ML-r2SCAN predicts that the (021) surface of Ti3O (space group Cmmm) has a WF of 3.8 eV.
ML-r2SCAN gives the a-ZrO2–AlSn interface, interfacial oxygen 7 nm⁻² (remark: a learned potential made the glass; this method failed a lab check) an effective metal work function of 3.8 eV.